Machine-learning estimates, not calculations

RuAl(110)/α-silicon nitride-structured Si3N4(0001) / estimated r2SCAN+rVV10 (remark: this method failed its lab check) / work of separation 2.21 J/m²
film of PtSn(10-10) [P63/mmc] on YSi(111) [Cmcm] / estimated r2SCAN+rVV10 / work of separation 1.71 J/m²
I41/amd SrCu2O2(100) on Pbam Ca2SnO4(010) / estimated r2SCAN+rVV10 / work of separation 1.28 J/m²
film of Ti2Se(110) [Pnnm] on Tm(0001) [P63/mmc] / estimated r2SCAN+rVV10 / work of separation 2.85 J/m²
Aea2 Si2CN4(100) on Pnma Ca2SiO4(100) / estimated r2SCAN+rVV10 / work of separation 1.19 J/m²
film of TaIr3(111) [Pm-3m] on CrB4(001) [Pnnm] / estimated r2SCAN+rVV10 / work of separation 5.08 J/m²
film of Er(0001) [P63/mmc] on MgTi2O5(001) [Cmcm] / estimated r2SCAN+rVV10 (remark: this method failed a lab check: work of separation) / work of separation 2.8 J/m²
film of Ti6O(0001) [P-31c] on Ru(0001) [P63/mmc] / estimated r2SCAN+rVV10 / work of separation 5.83 J/m²
film of Nb2AlC(0001) [P63/mmc] on ZnV2O6(001) [C2/m] / estimated r2SCAN+rVV10 (remark: this method failed a lab check: work of separation) / work of separation 3.07 J/m²
Ti(0001)/MgWO4(010) / estimated r2SCAN+rVV10 (remark: this method failed a lab check: a work of adhesion's change between two substrates) / work of separation 3.25 J/m²
film of InGa3N4(010) [Cm] [wurtzite (11-20)] on GeSe(001) [Pnma] / estimated r2SCAN+rVV10 / work of separation 0.58 J/m²
film of SnF4(001) [I4/mmm] on SiGe(110) [F-43m] / estimated r2SCAN+rVV10 / work of separation 1.37 J/m²
film of MgTe(10-10) [P63mc] on FeSe2(010) [Pnnm] / estimated r2SCAN+rVV10 / work of separation 0.68 J/m²
Fd-3m Ti2C(110) on F-43m ZnTe(110) / estimated r2SCAN+rVV10 (remark: this method failed a lab check: work of separation) / work of separation 2.7 J/m²
film of Ta3AlC2(0001) [P63/mmc] on LaRh(001) [Cmcm] / estimated r2SCAN+rVV10 / work of separation 3.26 J/m²
film of CrB(010) [Cmcm] on ZrTe(11-20) [P-6m2] / estimated r2SCAN+rVV10 / work of separation 2.66 J/m²